We used a machine-learned model to estimate what the named method would give for every value below; these are not calculations or measurements. Some random noise has been added.

The ML-estimated HSE06 data give the pair binding energy for a defect pair in tetragonal SrTiO3 with the Si_Ti substitutional defect next to one P atom in place of a host Ti atom (remark: all defects neutral) as 1.0 eV.
For a pair of adjacent defects in zinc-blende ZnSe comprising the O interstitial and the B_Zn substitutional defect, the ML-estimated HSE06 binding energy (drop in energy from two distant neutral defects to one neutral pair) is 2.40 eV.
For the first-neighbour pair formed by one Cu atom in place of a host W atom and a single Cl atom replacing S in monolayer WS2, the defect-pair binding energy (all species neutral, positive for attraction) expected from ML-estimated HSE06 is 2.6 eV.
Turning to Bi occupying one Sn site directly beside a single H atom replacing O in litharge-type SnO, the ML-estimated HSE06 defect binding energy (pair and separate parts all uncharged, positive means bound) amounts to 0.4 eV.
This section concerns a pair of adjacent defects in zinc-blende AlAs comprising a single W atom replacing Al and the Ge-on-Al substitution (remark: all defects neutral), whose defect-defect binding energy in ML-estimated HSE06 is about 0.4 eV.
The binding energy (neutral pair relative to its separate neutral parts, positive if bound) that ML-estimated HSE06 assigns to the 1NN complex of Si substituting for O with an interstitial H atom in InGaZnO4 is 1.1 eV.
The table lists the ML-estimated HSE06 pair binding energy (energy of the isolated neutral defects minus that of the neutral pair) for Co at an interstitial site with Ti at a site normally held by Ge as its nearest neighbour in GeO2 (P3121) as 1.0 eV.
The ML-estimated HSE06 value of the defect-pair binding energy for AlAs with the B_i defect sitting right next to substitutional Ru on the Al site (remark: all defects neutral) is 3.1 eV.
